Re3WNb2Ta2 (Pn-3m) / ML-r²SCAN / plasma frequency ωp: 5.63 eV
melt-quenched amorphous Te-Ge-Si (34 at.% Ge and 14 at.% Si, balance Te) / ML-r2SCAN+D3 (remark: a learned potential made the glass) / formation energy per atom (ΔEf): 0.07 eV per atom